Estimates, from a fitted model

# ML-estimated average volume per atom [Å³ per atom]; ML-estimated bulk modulus [GPa]; ML-estimated Debye temperature Θ_D [K]
Bi5Cd6F7, 20.7 52 157
Li2MgH4S2O10, 9.60 40.9 490
InCa3K3P4, 28.0 34.6 284
GeSeO4, 13.64 36.4 328
Sr2TaAlS6 (I4/m), 21.7 66 287
CaCuI2, 31.7 24.2 158
NaErZnTe3, 29.9 27.5 169
K6Mg2C4SO16, 13.32 49.1 423
Ca3MgNb2O9 (P-3m1), 12.02 142 560
MnSbPd5, 15.72 143 253
Ni4Cr3Sc2Y3, 17.73 91 281
NaCsC2Se4F2, 25.1 11.7 143
Mn3Na2S7, 20.4 39.6 275
Ca3Ni4Al4 (Immm), 18.38 79 384
AlSrCl5, 27.5 21.4 219
MnDy2PbS5, 22.6 64 241
Al3F, 15.28 80 489
SiH6La2VBr3O, 16.51 35.4 246
ZrEr2SO4, 14.24 143 403
V2FeSe4, 18.12 72 266
RbAgYS3, 24.9 40.1 230
In5Ce, 26.2 58 183
SnTlEu, 29.6 34.8 160
AgC3N5O4, 13.06 15.1 219
Tl3Sb3Se10, 28.0 24.4 142
V2Be20Er, 9.51 132 836
Hg4Sb2I3, 33.2 23.1 109
IrCdSr4, 35.1 29.6 169
EuNaRb2Cl6, 30.3 20.6 183
Cs2K2AlOF5, 18.80 33.6 246
Cr6Zn23As, 14.76 93 327
MnCoClO2 (C2/m, No. 12), 14.12 56 325